Learned estimates of DFT results for real and hypothetical materials:

hexagonal TlInS₂(0001)/brownmillerite Ba₂In₂O₅(100) heterojunction by ML-r²SCAN+rVV10 with HSE06 band edges => valence band offset of the film with respect to the substrate 0.71 eV
cubic KMgF₃(100)/rhombohedral NaHF₂(011̄2) heterojunction by ML-r²SCAN+rVV10 with HSE06 band edges => valence band offset of the film with respect to the substrate 0.85 eV
cuprite Cu₂O(110)/hexagonal MoSe₂(0001) heterojunction by ML-r²SCAN+rVV10 with HSE06 band edges => valence band offset of the film with respect to the substrate 0.32 eV
I41/a BaWO4(112) on P42/m La2Pd2O5(100) by ML-r²SCAN+rVV10 with HSE06 band edges => valence band offset of the film with respect to the substrate -2.20 eV
orthorhombic CaTiO₃(100)/cubic InP(100) heterojunction by ML-r²SCAN+rVV10 with HSE06 band edges => valence band offset of the film with respect to the substrate -2.97 eV
rhombohedral NaLuS₂(101̄4)/trigonal Pr₂O₃(0001) heterojunction by ML-r²SCAN+rVV10 with HSE06 band edges (remark: 4f levels left out) => valence band offset of the film with respect to the substrate 1.20 eV
cubic HfO₂(110)/α-SrTa₂O₆(100) heterojunction by ML-r²SCAN+rVV10 with HSE06 band edges => valence band offset of the film with respect to the substrate 1.25 eV
hexagonal InN(112̄0)/defect chalcopyrite ZnIn₂Se₄(100) heterojunction by ML-r²SCAN+rVV10 with HSE06 band edges => valence band offset of the film with respect to the substrate 0.08 eV
cubic SnF₃(110)/tetragonal Zn₃P₂(001) heterojunction by ML-r²SCAN+rVV10 with HSE06 band edges => valence band offset of the film with respect to the substrate -2.91 eV
rhombohedral RbLaO₂(0001)/cubic Ga(110) heterojunction, lattice match 4 by ML-r²SCAN+rVV10 with HSE06 band edges => valence band offset of the film with respect to the substrate -0.08 eV
cubic CoAl₂O₄(100)/trigonal SrZn₂As₂(0001) heterojunction by ML-r²SCAN+rVV10 with HSE06 band edges => valence band offset of the film with respect to the substrate -2.28 eV
cubic HfO₂(111)/monoclinic ZnV₂O₆(001) heterojunction by ML-r²SCAN+rVV10 with HSE06 band edges => valence band offset of the film with respect to the substrate 0.21 eV
cubic BaO(100)/tetragonal Ba₂ZrO₄(001) heterojunction by ML-r²SCAN+rVV10 with HSE06 band edges => valence band offset of the film with respect to the substrate 0.68 eV
Fm-3m Rb2Se(110) on P21/m HfSe3(001) by ML-r²SCAN+rVV10 with HSE06 band edges => valence band offset of the film with respect to the substrate 0.21 eV
hexagonal Na₃P(0001)/cubic Si(111) heterojunction by ML-r²SCAN+rVV10 with HSE06 band edges => valence band offset of the film with respect to the substrate -0.43 eV
cubic TbNiSb(110)/monoclinic Ta₂O₅(110) heterojunction by ML-r²SCAN+rVV10 with HSE06 band edges (remark: 4f levels left out) => valence band offset of the film with respect to the substrate 3.94 eV